The following values are all machine-learning estimates of the named functional's results, rather than calculations or measurements. Some random noise has been added.

ML-predicted HSE06 hybrid DFT puts the E$_{bind}$ (positive if bound) for neutral defects for N$_{i}$–Re$_{Al}$ in alpha-Al$_2$O$_3$ at about 3.5 eV.
The association energy for neutral pair from neutral constituents (energy cost of separating the pair) for substitutional Mo next to a S interstitial in diamond-cubic germanium (Fd3̄m), according to ML-predicted HSE06 hybrid DFT, is 1.30 eV.
The entry for BaO-terminated cubic perovskite-structured BaTiO3(001) coated with Mo(110), with 1.3e15 S atoms per square centimetre at the boundary (remark: this method failed a lab check: a work of adhesion's change between two substrates) records the ML-predicted r²SCAN+rVV10 separation energy per unit area (after relaxation, impurity kept on the side that minimizes the energy) as 0.5 J m-2.
Checked the ML-predicted HSE06 hybrid DFT association energy (positive if bound) for neutral pair from neutral constituents for a copper interstitial neighboring antimony replacing oxygen (Cuᵢ–Sb(O)) in bromellite (beryllium monoxide) and got 4.8 eV.
Checked the ML-predicted HSE06 hybrid DFT binding energy (positive if they attract) (between neutral defects) for P on Ti's site next to interstitial vanadium in tetragonal SrTiO3 (I4/mcm) and got 2.3 eV.
Entry for the cobalt-bismuth pair (CoZr–BiO) in monoclinic zirconium(IV) oxide (P2_1/c, monoclinic): ML-predicted HSE06 hybrid DFT binding energy E_b for neutral defects (positive = bound) = 4.9 eV.
The ML-predicted HSE06 hybrid DFT result for the interstitial trapping energy (energy before capture minus energy after, neutral charge states throughout) of one Sc atom in an interstitial position held at a dopant-vacancy complex of composition Se4V in diamond cubic silicon (Fd-3m) is about 1.4 eV.
Checked the ML-predicted HSE06 hybrid DFT incremental binding energy (separate cluster and interstitial minus the combined complex, all neutral) for an extra Zn atom between lattice sites trapped by a monovacancy with two Al substituted in its first shell in diamond-cubic germanium and got about 3.82 eV.
Question: For a W–H defect pair (W_In–Hᵢ) in indium phosphide (InP), what is the Eb for neutral defects (positive if bound) in ML-predicted HSE06 hybrid DFT? Answer: 1.2 eV.
For the pair binding energy (neutral pair from neutral constituents, energy released on pairing) of the chlorine-iron pair (Cl_S–Fe_i) in cubic ZnS, ML-predicted HSE06 hybrid DFT yields 0.6 eV.
The pairing energy (neutral pair from neutral constituents, positive means attraction) for the Co-W pair (Co_Si–W_i) in zircon (ZrSiO4), according to ML-predicted HSE06 hybrid DFT, is 7.08 eV.
With the ML-predicted HSE06 hybrid DFT functional, the binding energy Eb for neutral defects (positive = bound) for the Na_{Si}–Ga_{Si} pair in zinc blende Si0.5Ge0.5 (chemically ordered alloy) works out to 1.1 eV.
For Al at a site normally held by Si sitting between the LaGe film and the Si(100) surface (remark: an idealized interface), the segregation energy (final minus initial energy as the dopant leaves the semiconductor interior for the best interface site) at the ML-predicted r2SCAN meta-GGA level of theory is about -0.9 eV.
In ML-predicted HSE06 hybrid DFT, the binding energy (positive if they attract) (between neutral defects) associated with the complex formed by B in an interstitial position and a Zr substitutional on Ga in monoclinic IGZO (InGaZnO4) (P2/m, modeled as an ordered alloy) is -0.3 eV.
Next is Nb(110) on C49-structured HfSi2(111) with 2.6 C atoms per square nanometre trapped beneath the film (remark: this method has passed no lab check, and failed one on pairs that react), where ML-predicted r²SCAN+rVV10 puts the relaxed separation energy per unit area at 3.6 J m-2.
For reference, the ML-predicted HSE06 hybrid DFT neutral-interstitial binding energy for the complex formed when an extra N atom between lattice sites joins a monovacancy with one Zn substituted in its first shell in diamond cubic silicon is 4.4 eV.
Result for a Te–Sc defect pair (Te_O–Sc_i) in alpha-aluminum oxide, ML-predicted HSE06 hybrid DFT level, pair binding energy (neutral defects, energy cost of separating the pair): about 0.95 eV.
We consider one S atom in place of a host Ge atom at the buried interface of TaC-covered Ge(110) (remark: an idealized interface), for which the ML-predicted r2SCAN meta-GGA interfacial segregation energy is about -3.1 eV.
